Output of a DFT surrogate

We ran ML-DFT (r2SCAN) on CsPrMo$_{2}$O$_{8}$ [Pccm] and found that its effective mass of a hole (m*$_{h}$) is 4.4 mₑ.

When Ag$_{2}$AuIrS$_{4}$ [Pbam] is calculated with ML-DFT (r2SCAN), the effective mass of a hole (m*$_{h}$) is 0.88 mₑ.